Machine-learning estimates, not calculations

YPt3(110) on top of NdSe(100)
functional: ML-predicted r2SCAN+rVV10
ideal work of separation: 2.79 J m-2

P63/mmc Zr(0001) on Pnnm OsSb2(010)
functional: ML-predicted r2SCAN+rVV10
remark: this method failed a lab check: work of separation
ideal work of separation: 3.22 J m-2

I4/m Nb21S8(110) on P63/mmc Hf3Al3C5(0001)
functional: ML-predicted r2SCAN+rVV10
ideal work of separation: 3.49 J m-2

Sn(100)/Ga2O3(11−20) (corundum type) interface
functional: ML-predicted r2SCAN+rVV10
remark: this method failed a lab check: a work of adhesion's change between two substrates
ideal work of separation: 0.59 J m-2

Hf3AlN(001) on top of TiAl(110)
functional: ML-predicted r2SCAN+rVV10
ideal work of separation: 3.25 J m-2

HgPo(110) on top of BiAlO3(11-20)
functional: ML-predicted r2SCAN+rVV10
remark: this method failed a lab check: work of separation
ideal work of separation: 0.73 J m-2

Au(001)/SiO2(100) (rutile type) interface
functional: ML-predicted r2SCAN+rVV10
remark: this method failed a lab check: a work of adhesion's change between two substrates
ideal work of separation: 0.4 J m-2

Pm-3m FeRh(110) on P6/mmm ThNi2(10-10)
functional: ML-predicted r2SCAN+rVV10
ideal work of separation: 3.85 J m-2

Pm-3m LaSn3(110) on P63/mcm Sc5Ge3(10-10)
functional: ML-predicted r2SCAN+rVV10
ideal work of separation: 2.11 J m-2

SnO(001) on top of LaN(100)
functional: ML-predicted r2SCAN+rVV10
ideal work of separation: 0.73 J m-2

VP(10-10) on top of ErAs(100)
functional: ML-predicted r2SCAN+rVV10
ideal work of separation: 1.22 J m-2

WC(11-20) on top of YNi2(111)
functional: ML-predicted r2SCAN+rVV10
ideal work of separation: 3.99 J m-2